- NaSr2I5 (Immm): ML-r²SCAN+rVV10 estimated bandgap energy 3.72 eV